Estimates for ideal, clean interfaces

Y(0001) on Si-ended Mo3Si(110) (A15 structure) by estimated r²SCAN+rVV10 (remark: this method has passed no lab check, and failed one on pairs that react) -> interfacial cleavage energy 3.2 J m-2
Ce(001) coating on thortveitite-type Y2Si2O7(110) by estimated r²SCAN+rVV10 (remark: this method failed a lab check: a work of adhesion's change between two substrates) -> interfacial cleavage energy 1.3 J m-2